Task: estimate the ML-HSE06 hybrid DFT result for MnTi6S12 [C2/m].
Answer: estimated bandgap energy 0.0 eV

Q: What does ML-HSE06 hybrid DFT give for Cu2H15C7Br2N13 [P-1]?
A: The estimated bandgap energy is 3.3 eV.

Task: estimate the ML-HSE06 hybrid DFT result for FrK2Ag3Sb2 [R-3m].
Answer: estimated bandgap energy 1.6 eV

Q: What does ML-HSE06 hybrid DFT give for Zr2SnW2O12 [Pmn21]?
A: The estimated bandgap energy is 4.8 eV.

Q: What does ML-HSE06 hybrid DFT give for MgInSiN3 [Cc]?
A: The estimated bandgap energy is 3.3 eV.

Q: What does ML-HSE06 hybrid DFT give for ZrOS [P4/nmm]?
A: The estimated bandgap energy is 1.6 eV.

Q: What does ML-G0W0 with spin-orbit coupling give for FrCdSnBr5 [P1]?
A: The estimated bandgap energy is 4.1 eV.

Task: estimate the ML-HSE06 hybrid DFT result for Tl2BrClF4 [P-1].
Answer: estimated bandgap energy 2.0 eV

Q: What does ML-HSE06 hybrid DFT give for K4MgBr6 [Im-3m]?
A: The estimated bandgap energy is 5.1 eV.

Task: estimate the ML-HSE06 hybrid DFT result for Li2CuAsS4 [P32].
Answer: estimated bandgap energy 2.4 eV

Task: estimate the ML model of an optimally tuned hybrid with spin-orbit coupling result for Co4Te3S [P-4m2].
Answer: estimated bandgap energy 1.0 eV

Task: estimate the ML-HSE06 hybrid DFT result for B3As2P [Cmc21].
Answer: estimated bandgap energy 1.8 eV